ML estimates for known or invented materials (not simulated directly).

compound  symmetry  case  functional  remark  result
YGaTe3  Pna21  at 300 K  ML-DFT (r2SCAN)  -  isotopically pure lattice thermal conductivity 1.3 W/(m K)
Ba2BiO11V3  P21/c  -  ML-DFT (r2SCAN)  -  hole mass 9 m_e
monolayer HfS2 on Re(10-10)  -  -  ML-r2SCAN+rVV10 with HSE06 band edges  this method failed a lab check  electron barrier 0.6 eV
Hf-ended SrHfO3(010) (orthorhombic perovskite type) covered by Cu(111)  -  -  ML-r2SCAN+rVV10 with HSE06 band edges  -  electron barrier 2.6 eV
Lu7ScGe4Te16  P21  -  ML-r2SCAN+rVV10  -  mean electron mass 0.6 electron masses
Cs2HP2S14Ta3  P21  -  ML-DFT (r2SCAN)  -  electronic permittivity by r2SCAN 4.7
Ir7V5  Cmmm  (001) facet  ML-DFT (r2SCAN)  -  work function 4.9 eV
Cd2CuIrO6  I4/m  (100) facet  ML-DFT (r2SCAN)  -  adsorption energy of H2O by r2SCAN -0.8 eV
NbAl3 in contact with Ga2AsSb(110)  -  -  ML-r2SCAN with HSE06 band edges  this method failed a lab check  electron barrier 0.1 eV
LaTaO4  I41md  interstitial La, in the growth that favours it most  ML-r2SCAN with HSE06 band edges  further charges may be stable  formation energy with Fermi level in mid gap -0.6 eV
Au2PtSr6  P21/c  -  ML-DFT (r2SCAN)  -  shear modulus 11 GPa
CsCu3S2  P-3m1  V_Cu (q = 0) center, Cu-rich conditions  ML-DFT (r2SCAN)  -  defect formation energy 1.0 eV